Machine-learning estimates, not calculations

Compound, Functional, Remark, Ideal work of separation [J m⁻²]
CrO₂(100) [P4₂/mnm]/InGaP₂(001) [P4̄m2] [zincblende (100)] junction, estimated r2SCAN+rVV10, this method failed a lab check: work of separation, 0.89
MgAg(110) [Pm3̄m]/TiW(110) [Fd3̄m] [bcc (110)] junction, estimated r2SCAN+rVV10, -, 3.17